The numbers that follow are not calculations or measurements: all are machine-learned estimates of what the specified method would give. Some random noise has been added.

ML-HSE06 pair binding energy (neutral charge states, negative if unbound) for the first-neighbour pair formed by the V_Ce defect and the Zr_i defect in CeO2 (Fm-3m): about 8.8 eV.
Applied to a complex of the Sc adatom and an added Ti atom on top of the layer at nearest-neighbour separation in monolayer MoS2, ML-HSE06 gives the neutral-pair binding energy (positive when the pair is more stable than its separate neutral parts) as 1.0 eV.
The binding energy obtained with ML-HSE06 for the 1NN complex of the Cl-on-Ge substitution with one Zn atom in an interstitial position in Ge (remark: all defects neutral) is about 2.54 eV.
Within ML-HSE06, the neutral complex binding energy for a pair of adjacent defects in monolayer WSe2 comprising an added W atom on top of the layer and a single B adatom comes to 0.73 eV.
What does ML-HSE06 give for the binding energy (separated minus paired, all defects neutral) of the Zr interstitial and a single Mo atom replacing Si side by side in Si? 2.20 eV.
Note on a single Co interstitial held at the Ga4V complex in germanium (remark: all defects neutral): interstitial trapping energy with ML-HSE06 is about 2.23 eV.
If you need the defect-defect binding energy for the 1NN complex of one Au atom in an interstitial position with one Cr atom in an interstitial position in HfO2 (Pca21) (remark: all defects neutral), ML-HSE06 gives 3.7 eV.
Note that the ML-HSE06 binding energy (energy released when two neutral defects form a neutral pair) for the first-neighbour pair formed by a single Fe atom replacing Si and Sr substituting for Ge in SiGe, ordered as zinc blende (the real alloy is random) is 1.81 eV.
Entry for the Sb(0001)-on-TaN(10-11) (ε-TaN structure) interface carrying 1.4e15 S atoms per square centimetre (remark: not checked against measurements): ML-r2SCAN relaxed work of separation = about 0.2 J/m2.
Checked the ML-r2SCAN relaxed separation work for the Al(111)-on-TaSi2(11-21) (C40 structure) interface carrying N at a coverage of 0.56 ML (remark: not checked against measurements) and got about 1.3 J/m2.
In the case of an overlayer of Au(111) on Re-ended ReB2(0001) (rhenium diboride structure) with S at 0.43 monolayer coverage at the buried interface (remark: not checked against measurements), the relaxed film-substrate work of separation from ML-r2SCAN is 0.33 J/m2.
What does ML-r2SCAN give for the interface segregation energy (lowest-energy interface site minus semiconductor bulk site) of an interstitial Mn atom in the interfacial region of ErGa2 (relaxed from COD 1525485)/SiGe(001) (remark: an idealized interface)? -2.57 eV.
The ML-HSE06 attachment energy (one extra neutral interstitial joining a neutral cluster, positive if bound) for Ge containing O at an interstitial site attached to a vacancy with three Mg on neighbouring lattice sites is 4.4 eV.
ML-r2SCAN | the Nb(110)/TiN(110) (rock salt structure) stack with 2.3e14 Si atoms per square centimetre between the layers (remark: not checked against measurements) | relaxed separation work (lower of the values for leaving the impurity on the film or on the substrate) | 3.5 J/m2
In the ML-r2SCAN description of the interface between TiN(001) and rock salt-type TaN(110) containing a sheet density of 3.7e14 S atoms per cm² (remark: not checked against measurements), the work of adhesion (energy per area to part the interface into relaxed surfaces, leaving the impurity where the energy is lower) is 0.4 J/m2.
